Calculated results with some random noise added

2H-molybdenum disulfide (space group P6₃/mmc, #194), nearest-neighbor Cl_S–Se_S pair
functional: approximate HSE
remark: Cl_S–Se_S(0) has its parts in two layers
binding energy E_b (Fermi level at the conduction band minimum, positive means attraction): -0.06 eV